These calculated values have been blurred a little, so none is exact

[approximate HSE06] wurtzite AlN (P63mc), complex of carbon on the nitrogen site and a zinc atom occupying an aluminum site: position of the -1/-2 level above the VBM = 3.13 eV
[approximate HSE06] diamond, 1NN complex of a single Mg atom replacing C with the V_C defect (remark: Mg_C–v_C(-3) may not be converged): binding energy associated with Mg_C(-2) + v_C(-1) → Mg_C–v_C(-3) = 6.77 eV
[approximate HSE06] fluorite CaF2, empty Ca lattice site in the first coordination shell of a vacancy left by a missing F atom (remark: the host may rearrange around v_Ca–v_F(+1); the host may rearrange around v_Ca(0)): energy lowering upon pairing, v_Ca(0) + v_F(+1) → v_Ca–v_F(+1) = 0.64 eV
[approximate HSE06] monoclinic ZrO2, Ge_Zr-V_O complex: position of the +2/0 level above the VBM = 3.38 eV
[approximate HSE06] α-BeO, complex of the H_i defect and a single H interstitial at nearest-neighbour separation: binding energy of the complex formed via H_i(+1) + H_i(+1) → H_i–H_i(+2) = -0.76 eV
[approximate HSE06] rock-salt MgO, substitutional S on the O sublattice diffusing with a O vacancy, q = +2: rate-limiting migration barrier (in all three dimensions) = 2.38 eV
[approximate HSE06] α-quartz GeO2 (P3121), one F atom in place of a host O atom with a single Ge vacancy as its nearest neighbour (remark: F_O–v_Ge(-3) may not be converged; F_O–v_Ge can rearrange into a lower defect): transition level above valence band (-1/-3) = 4.09 eV
[approximate r2SCAN] Sc2O3 (Ia-3), vacancy-assisted Mg on Sc sites (with V_Sc) in the -4 charge state, bixbyite (remark: The guest and the vacancy have formal charges of one sign, so they may repel, and be kept together only by the definition): kinetic barrier to long-range diffusion (in all three dimensions) = 2.19 eV
[approximate HSE06] polar orthorhombic HfO2 (Pca21), N_O-Ta_Hf complex (remark: the host may rearrange around N_O–Ta_Hf(+6); N_O–Ta_Hf(+6) may not be converged; the host may rearrange around N_O(+7); N_O(+7) may not be converged): binding energy (Fermi level at the host's own trapped hole's level) = -0.79 eV
[approximate r2SCAN] BAs (F-43m), +1 state of Li in interstitial configuration, zinc-blende: migration energy (in all three dimensions) = 1.67 eV
[approximate HSE06] molybdenite (MoS2) (P63/mmc), V_Mo vacancy beside substitutional W on the Mo sublattice: binding energy of the complex formed via W_Mo(0) + v_Mo(-2) → W_Mo–v_Mo(-2) = -0.28 eV
[approximate HSE06] tetragonal rutile SnO2, substitutional Nb on the Sn site immediately neighbouring a single Zn atom replacing Sn: ε(0/-1) referenced to the valence band edge = 0.95 eV